Surrogate-model predictions

ML-estimated r2SCAN+rVV10 predicts that C15 YRh2(110) on tetragonal Hf5Te4(110) has a work of separation of 2.33 J/m². ML-estimated r2SCAN+rVV10 predicts that P-6m2 WC(10-10) on Fm-3m LiI(110) (remark: this method failed a lab check: work of separation) has a work of separation of 0.33 J/m². ML-estimated r2SCAN+rVV10 predicts that CrB-type TaB(111) on cubic SrHg(111) has a work of separation of 1.86 J/m². ML-estimated r2SCAN+rVV10 gives orthorhombic Cu2GeTe3(010) on NaCl-type ThGe(100) a work of separation of 1.15 J/m². ML-estimated r2SCAN+rVV10 gives tetragonal Nb3Si(100) on hexagonal Zr(10-10) a work of separation of 4.17 J/m². ML-estimated r2SCAN+rVV10 gives monoclinic CuAl(10-1) on L12 ScRh3(100) a work of separation of 4.82 J/m². ML-estimated r2SCAN+rVV10 predicts that Pbca HfO2(001) on F-43m BeS(100) has a work of separation of 1.59 J/m². ML-estimated r2SCAN+rVV10 predicts that rhombohedral NiS(11-20) on tetragonal Mo2B(001) has a work of separation of 3.46 J/m². ML-estimated r2SCAN+rVV10 gives Al3Sc(111) bonded to B-terminated MgB2(10−14) (aluminium diboride structure) (remark: this method has passed no lab check, and failed one on pairs that react) a work of separation of 1.94 J/m². ML-estimated r2SCAN+rVV10 gives Ni(001) bonded to PtCoO2(11−20) (delafossite structure) (remark: this method has passed no lab check, and failed one on pairs that react) a work of separation of 3.15 J/m². ML-estimated r2SCAN+rVV10 predicts that B2 HoMg(110) on cubic AlP(110) (remark: this method failed a lab check: work of separation) has a work of separation of 2.22 J/m². ML-estimated r2SCAN+rVV10 gives fcc Co(100) on tetragonal KAgO(101) (remark: this method failed a lab check: work of separation) a work of separation of 1.06 J/m².